Approximate values: calculated results with some random noise added.

In the case of the BaO-terminated BaSnO3(001)/Pd(111) interface, the electron barrier from approximate r2SCAN+rVV10 with HSE06 band edges is 0.48 eV.
In the case of the Si0.5Ge0.5/Si(001) heterojunction with Na incorporated interstitially at the interface (areal density 1.69 × 10¹⁴ cm⁻²) (remark: the alloy is an ordered stand-in), the partition energy (inside Si0.5Ge0.5 less inside Si) from approximate HSE06 is -0.19 eV.
Within the approximate r2SCAN (VASP, relaxed, spin orbit: False) approximation, the shift of the electron barrier for Sb substituting for Ge in plane 2 (site 3, 1 Ge and 3 Si neighbors) at the a-Ti0.50(Si,Ge)0.50/Si0.5Ge0.5 interface, sample 11 takes the value about -0.7 eV.
Here the lowest energy found relative to the nearest pair (charge +3, 4.57 Å apart) for the F–vacancy complex (F(O)–V(O)) in cubic yttria (Ia-3, No. 206) is given by approximate r2SCAN as 0.64 eV.
The approximate HSE06 prediction for the energy relative to the main interface site (in place of P, in the second atomic layer of InP) of substitutional C on the As or P site at the In0.5Ga0.5As/InP(001) heterointerface (areal density 1.43 × 10¹⁴ cm⁻²) is about 0.2 eV.
Note that the approximate HSE06 segregation energy (from the interior of Si0.5Ge0.5) for Se in place of Ge or Si at the interface of Si0.5Ge0.5 on Si(111) (1.95×10¹⁴ per cm²) (remark: the alloy is an ordered stand-in) is -0.02 eV.
The approximate r2SCAN functional places the segregation energy (from the interior of Si0.25Ge0.75) for interstitial H at the Ge/Si0.25Ge0.75(001) interface (areal density 1.59 × 10¹⁴ cm⁻²) (remark: the alloy is an ordered stand-in) at about 0.03 eV.
According to approximate HSE06, the binding energy (positive if they attract) (Si_Sc(+1) + H_i(-1) → Si_Sc–H_i(0)) for the Si–H complex (Si(Sc)–H(i)) in cubic scandia (Ia-3, No. 206) equals about 0.27 eV.
Entry for the Al–Sb complex (Al(Sn)–Sb(Sn)) in cassiterite (tin dioxide): approximate HSE06 transition level below conduction band (+1/0) = 2.28 eV.
The entry for Cu3Au(111) on YF3(010) (β-YF3 structure) (remark: this method failed a lab check: a work of adhesion's change between two substrates) records the approximate r2SCAN+rVV10 work of separation as 0.14 J/m².
According to approximate r2SCAN+rVV10 with HSE06 band edges, the hole barrier from the lower sheet into the upper for monolayer MgI2 stacked on monolayer WSe2 (remark: this method failed a lab check: barrier for holes) equals 1.8 eV.
Result for the B–C complex (B(Si)–C(N)) in beta-silicon nitride, approximate PBE0 level, transition level above valence band (+1/0): 2.02 eV.
System: the C–S complex (C(O)–S(O)) in baddeleyite-type hafnia (remark: C_O–S_O(+4) may not be converged; a level of C_O–S_O may be missing); functional: approximate HSE06; metastable transition level above valence band (+5/+4): 1.70 eV.
Approximate r2SCAN+rVV10 with HSE06 band edges puts the hole barrier for P6422 TaSi2(0001) on R-3c TeO3(0001) (remark: this method failed a lab check: a barrier's change between two metals on one substrate) at 3.26 eV.
For the O–H complex (O(N)–H(i)) in wurtzite aluminum nitride (P63mc, No. 186) (remark: at or just beyond a band edge in HSE06), the transition level above valence band (0/-2) at the approximate HSE06 level of theory is about 5.32 eV.
The approximate HSE06 functional places the top of the highest hop in which the guest moves for V(O)-mediated F(O) diffusion in zircon-type hafnium silicate (I41/amd, No. 141, q=+3) (remark: The guest and the vacancy have formal charges of one sign, so they may repel, and be kept together only by the definition; The r2SCAN search in 324 sites also met a path whose top is at only about 1.7 eV) at 2.50 eV.
Here the hole barrier from the first layer into the second for the interface of HgxMg1−xSe (x = 0.4375) with AlAs1−xSbx (x = 0.75), (110) orientation, at the in-plane lattice constant of Hg0.4375Mg0.5625Se is given by approximate HSE06 + SOC as about -1.35 eV.
